Calculated results with some random noise added

{"compound": "alpha-Al2O3", "system": "Ga_Al-H_i complex", "method": "approximate HSE06", "remark": "some electrons of Ga_Al–H_i(-2) may be the host's own", "binding energy (positive if they attract) (Ga_Al(-1) + H_i(-1) → Ga_Al–H_i(-2)) [eV]": 0.52}
{"compound": "α-GaN", "system": "Fe on Ga's site next to a vacancy of N", "method": "approximate HSE06", "energy released by the reaction Fe_Ga(0) + v_N(+3) → Fe_Ga–v_N(+3) [eV]": -0.21}
{"compound": "zinc-blende AlAs", "system": "vacancy-mediated Te_As (V_As partner) with charge 0", "method": "approximate r2SCAN", "migration barrier (in all three dimensions) [eV]": 3.08}
{"compound": "4H-SiC", "space_group": "P63mc", "system": "Ga in place of one Si atom paired with Mg on the Si site", "method": "approximate HSE06", "binding energy (positive if they attract) (between neutral defects) [eV]": 0.25}
{"compound": "β-Ga2O3", "space_group": "C2/m", "system": "Ca on Ga's site next to F on O's site", "method": "approximate HSE06", "thermodynamic +1/0 level above the valence band [eV]": 0.54}
{"compound": "TiO2", "space_group": "I41/amd", "system": "Cl_int [+1], anatase", "method": "approximate HSE06", "diffusion barrier (within the (0 0 1) plane) [eV]": 0.67}
{"compound": "α-quartz SiO2", "space_group": "P3221", "system": "single Hf atom replacing Si and a single Cu interstitial side by side", "method": "approximate HSE06", "neutral binding energy [eV]": 0.69}
{"compound": "cubic GaAs", "system": "nearest-neighbour pair of one Cu atom in place of a host Ga atom and one Se atom in place of a host As atom", "method": "approximate HSE06", "complex binding energy with E_F at the conduction band's bottom [eV]": 1.04}
{"compound": "zinc-blende SiGe", "system": "interstitial F atom directly beside Sb at a site normally held by Si, an ordered alloy", "method": "approximate HSE06", "remark": "Sb_Si–F_i(+2) can rearrange into a lower defect; at or just beyond a band edge in HSE06", "transition level above valence band (+2/0) [eV]": -0.14}
{"compound": "2H-WSe2", "space_group": "P63/mmc", "system": "nearest-neighbor pair of a V_W vacancy and a Nb atom occupying a W site", "method": "approximate HSE06", "binding energy of the -3 complex [eV]": -0.53}
{"compound": "InGaZnO4", "space_group": "P2/m", "system": "N_O substitution next to a vacant Zn site, an ordered alloy", "method": "approximate HSE06", "remark": "N_O–v_Zn(+2) can rearrange into a lower defect; the host may rearrange around N_O–v_Zn(+2); the host may rearrange around N_O–v_Zn(+1); N_O–v_Zn can rearrange into a lower defect", "+2/+1 level relative to the VBM [eV]": 1.4}
{"compound": "ferroelectric orthorhombic HfO2", "system": "C on O's site next to N on O's site", "method": "approximate HSE06", "thermodynamic -1/-3 level above the valence band [eV]": 4.18}
{"compound": "monoclinic ZrO2", "system": "La in interstitial configuration in the +3 charge state", "method": "approximate HSE06", "activation energy for migration (along [1 -1 0]) [eV]": 2.6}
{"compound": "bixbyite Sc2O3", "system": "complex of F substituting for O and a missing O atom", "method": "approximate HSE06", "E(+2/+1) − E_VBM [eV]": 4.15}
{"compound": "hexagonal La2O3", "system": "complex of Al on the La site and F on the O site", "method": "approximate HSE06", "remark": "a level of Al_La–F_O(-1) may be missing", "0/-1 ionization level above the VBM [eV]": 5.59}
{"compound": "cubic BN", "system": "Mg_B-H_i pair", "method": "approximate HSE06", "binding energy for E_F pinned at the valence band's top [eV]": 1.25}
{"compound": "HfZrO4", "space_group": "Pc", "system": "first-neighbour pair formed by Ti substituting for Hf and the Mg_Hf substitutional defect, an ordered alloy", "method": "approximate HSE06", "energy lowering upon pairing, Mg_Hf(-2) + Ti_Hf(0) → Mg_Hf–Ti_Hf(-2) [eV]": -0.43}
{"compound": "rutile GeO2", "space_group": "P42/mnm", "system": "As substituting for Ge in the first coordination shell of a single Al atom replacing Ge", "method": "approximate HSE06", "remark": "at or just beyond a band edge in HSE06", "0/-2 level relative to the VBM [eV]": 3.68}
{"compound": "wurtzite AlN", "space_group": "P63mc", "system": "Si in place of one Al atom paired with a N atom at an interstitial site", "method": "approximate HSE06", "pair binding energy at total charge 0 [eV]": 0.91}
{"compound": "Si2N2O", "space_group": "Cmc21", "system": "Al at a Si site next to substitutional C on the N sublattice", "method": "approximate HSE06", "charge-conserving binding energy for Al_Si(-1) + C_N(0) → Al_Si–C_N(-1) [eV]": -0.41}
{"compound": "silicon", "system": "Si vacancy beside a B_Si substitution", "method": "approximate HSE06", "+1/0 charge-state transition energy above the VBM [eV]": 0.61}
{"compound": "rutile SnO2", "space_group": "P42/mnm", "system": "Al at a Sn site paired with Zn replacing a Sn atom", "method": "approximate HSE06", "remark": "the host may rearrange around Al_Sn–Zn_Sn(0); the host may rearrange around Zn_Sn(+2)", "equilibrium binding energy at the valence band's top [eV]": 0.37}
{"compound": "wurtzite BeO", "space_group": "P63mc", "system": "vacant O site beside an O vacancy", "method": "approximate HSE06", "ε(+1/0) above the valence band maximum [eV]": 4.01}
{"compound": "CaF2", "space_group": "Fm-3m", "system": "+1 state of Au in interstitial configuration, fluorite-type", "method": "approximate r2SCAN", "long-range migration barrier (in all three dimensions) [eV]": 1.27}
{"compound": "garnet Y3Al5O12", "system": "Na interstitial [+1]", "method": "approximate HSE06", "migration barrier (along [1 -1 1]) [eV]": 0.43}
{"compound": "CdTe", "system": "Sn in interstitial configuration in charge state +2, zinc-blende", "method": "approximate r2SCAN", "migration barrier (in all three dimensions) [eV]": 0.27}
{"compound": "tetragonal SrTiO3", "system": "Na on Sr's site next to Na on Sr's site", "method": "approximate HSE06", "remark": "sensitive to the host's soft mode; the perfect host can distort, which the reference lacks; the host may rearrange around Na_Sr–Na_Sr(0)", "0/-2 level relative to the VBM [eV]": 0.37}
{"compound": "zinc-blende ZnSe", "system": "Li_Zn substitution paired with Li at a Zn site", "method": "approximate HSE06", "neutral binding energy [eV]": -0.34}
{"compound": "β-Si3N4", "space_group": "P63/m", "system": "nearest-neighbor pair of a H atom at an interstitial site and a vacancy on the Si site", "method": "approximate HSE06", "remark": "the host may rearrange around v_Si–H_i(0); v_Si can rearrange into a lower defect", "fixed-charge binding energy for v_Si(-1) + H_i(+1) → v_Si–H_i(0) [eV]": 2.74}
{"compound": "zircon-type ZrSiO4", "system": "Y_Zr-H_i pair", "method": "approximate HSE06", "location of ε(0/-2) above the valence band edge [eV]": 5.04}
{"compound": "wurtzite ZnO", "system": "S_O substitution beside Li on the Zn site", "method": "approximate HSE06", "remark": "Li_Zn–S_O(+5) can rearrange into a lower defect; Li_Zn–S_O(+5) may not be converged; a level of Li_Zn(0) may be missing; Li_Zn probably holds its hole too weakly here; the host may rearrange around S_O(+2)", "energy lowering upon pairing, Li_Zn(0) + S_O(+2) + 3 h⁺ → Li_Zn–S_O(+5) [eV]": 3.13}
{"compound": "bixbyite In2O3", "space_group": "Ia-3", "system": "nearest-neighbour pair of substitutional Sn on the In site and Sn on the In sublattice", "method": "approximate HSE06", "binding energy (positive if they attract) (Fermi level at the conduction band's bottom) [eV]": -0.5}